Estimates, from a fitted model

# ML-estimated point of fusion [K]; ML-estimated shear modulus [GPa]; ML-estimated thermal conductivity [W/(m K)]
YFeCl6 | 700 9.4 1.5
CsAg2Cl3 | 600 5.6 0.19
Cs9Tb2Sb2Cl21 | 852 7.2 0.30
ErY | 1643 26.1 11
NbPd5 | 1664 77 27
B3Mo5 | 2670 171 41
ScFe3 | 1642 62 20
NiIBr | 902 10.8 2.1